# Surrogate-model predictions for possibly hypothetical materials (not first-principles results)

| Compound | Symmetry | Case | Method | Remark | Transition level above valence band (0/-1) [eV] |
|---|---|---|---|---|---|
| Cu2Mg3S4 | R-3m | sulfur on the copper site (S_Cu) | ML-DD-RSH-CAM | further charges may be stable | 1.05 |
| RbCoTiS3 | P2_1/m | substitutional magnesium on the cobalt site (Mg_Co) | ML-HSE | further charges may be stable | 0.98 |
| K2NiSnSe4 | I4/mcm | vacancy on the selenium sublattice (V_Se) | ML-r2SCAN with HSE06 band edges | further charges may be stable | 1.87 |
| Ra2Bi2O7 | Imma | Li on Ra's site | ML-r2SCAN with HSE06 band edges | further charges may be stable | 0.63 |
| BaCa2Ti3O9 | P-1 | vacancy on the oxygen sublattice (V_O) | ML-DD-RSH-CAM | further charges may be stable | 5.07 |
| AgLiP2Se6 | P-31c | substitutional chlorine on the selenium site (Cl_Se) | ML-r2SCAN+rVV10 with HSE06 band edges | further charges may be stable | 0.91 |
| Na4WSe4S | P2_12_12_1 | substitutional nitrogen on the sulfur site (N_S) | ML-r2SCAN+rVV10 with HSE06 band edges | further charges may be stable | 0.91 |
| Sc2(CN2)3 | C2/m | hydrogen interstitial (H_i) | ML-HSE | further charges may be stable | 2.50 |
| K2WO4 | Pnnm | vacancy on the oxygen sublattice (V_O) | ML-r2SCAN with HSE06 band edges | further charges may be stable | 5.94 |
| V4ON6 | Pnnm | substitutional silicon on the nitrogen site (Si_N) | ML-r2SCAN with HSE06 band edges | further charges may be stable | 1.31 |
| GaAlAs2 | I-42d | Mg on Ga's site | ML-HSE | further charges may be stable | 0.02 |
| V4SiSe8 | R3m | vacancy on the selenium sublattice (v_Se) | ML-r2SCAN with HSE06 band edges | further charges may be stable | 0.90 |
| Ba3Ca9In8P16 | Fm-3m | vacancy on the phosphorus sublattice (V_P) | ML-DD-RSH-CAM | further charges may be stable | 1.16 |
| AuVO4 | Cc | vacancy on the oxygen sublattice (v_O) | ML-r2SCAN with HSE06 band edges | further charges may be stable | 2.28 |
| sulvanite-type Cu3VSe4 | - | vacancy on the copper sublattice (v_Cu) | ML-DD-RSH-CAM | further charges may be stable | 0.16 |
| Mg3SbN | P63/mmc | N on Sb's site | ML-HSE | further charges may be stable | 1.41 |